Neural-network predictions (not calculations)

YAl2N3 [Cmc21]
functional: ML-DFT-r2SCAN
electronic permittivity: 5.15

Ba(GaO3)2·H2O [#15]
functional: ML-DFT-r2SCAN
electronic permittivity by r2SCAN: 2.79

SrZrMnAs2O10 [Pnma]
functional: ML-DFT-HSE06
electronic permittivity: 3.43

NaFe3(SO4)2(OH)6 [R-3m]
functional: ML-r2SCAN+U and HSE06
electronic permittivity: 3.11

C5H7AgO2 [#14]
functional: ML-DFT-r2SCAN
electronic permittivity: 2.97

LiAuI4 [#14]
functional: ML-DFT-HSE06
electronic permittivity: 7.03

TiFe6Ge2O15 [Cm]
functional: ML-r2SCAN+U and HSE06
electronic permittivity: 4.77

MgZn2As2 [#21]
functional: ML-DFT-r2SCAN
electronic permittivity: 12.7